1. InPSe2S2 (#12): ML-r2SCAN+rVV10 cohesive energy including spin-orbit coupling 3.33 eV per atom